Q: What does ML-r2SCAN+rVV10 with HSE06 band edges give for Pt(111) in contact with zinc blende-type BN(110)?
A: The electron injection barrier is 3.25 eV.

Q: What does ML-r2SCAN+rVV10 with HSE06 band edges give for Rb₂Te(111) (Fm3̄m) contacted by Ti₂N(210) (P4₂/mnm) (remark: this method failed a lab check)?
A: The electron injection barrier is -0.17 eV.